Machine-learning estimates, not calculations

Q: What does ML-HSE06 give for interstitial vanadium (V, which isn't a vacancy) next to interstitial vanadium (V, which isn't a vacancy) in monoclinic HfO2 (P21/c)?
A: The E$_{bind}$ ($\mathrm{vanadium_{i}}$ (q = +2) + $\mathrm{vanadium_{i}}$ (q = +2) ⇌ ($\mathrm{vanadium_{i}}$-$\mathrm{vanadium_{i}}$) (q = +4), energy released on pairing) is -0.5 eV.